Crystal, Space group, Case, Theory, Remark, Result
TiTlNaCl6, P312, -, ML-G0W0 with spin-orbit coupling, -, predicted band gap 3.34 eV
I41/amd Sn(101) on R-3 CaPdF6(01-12), -, -, ML-r2SCAN+rVV10, this method failed a lab check, work of separation 2.37 J/m²
Ag4Ba4Li2Rb2Po3Te9, Imm2, -, ML-r2SCAN+rVV10, -, bulk modulus 32.7 GPa
Hg3Tl2Br8, C2/m, -, ML-hybrid DFT (HSE06), -, predicted band gap 3.03 eV
WCoNb8O11, Cmcm, -, ML-DFT (r2SCAN), -, shear modulus 120 GPa
Sr4Sb2O, P4/ncc, -, ML-r2SCAN+U and HSE06, -, static dielectric constant 18.8
CuNiBi2Se2, P-6m2, "copper–nickel anti-site defect pair, charge: 0", ML-DFT (r2SCAN), -, energy to exchange two nearby atoms 0.14 eV
Si4Ge3As2Se3, Pmc21, -, ML-r2SCAN+rVV10, -, bulk modulus 35.4 GPa
Bi2Ba4O, I4mm, -, ML-r2SCAN+rVV10, -, mean lattice thermal conductivity with one isotope of each element at 300 K by the Boltzmann equation in r2SCAN 1.24 W/(m K)
indium tantalate, Cmmm, "(010) surface plane, from the bulk band edges", ML-DFT (r2SCAN), -, ionization energy 7.42 eV
Sn2AgMn, P-3m1, -, ML-DFT (r2SCAN), -, plasma frequency 5.28 eV
Au with Cr in solid solution (850 K), -, -, ML-DFT (r2SCAN), -, free energy of segregation to grain boundaries -0.10 eV
Fe2SrSe4, Cc, -, ML-DFT (r2SCAN), -, electron effective mass 5.0 electron masses
amorphous Al-Hf-Nb-O (cation ratio Al:Hf:Nb = 82:10:8), -, -, ML-r2SCAN+rVV10, a learned potential made the glass, Young's modulus 157 GPa
PdSi on ZnSe(001), -, -, ML-DFT (r2SCAN), -, interface energy 0.91 J/m²
Ag2Mg3Ba, Cmcm, "migration of the Ag interstitial, path: the easiest", ML-r2SCAN on a learned potential's paths, -, migration barrier 0.32 eV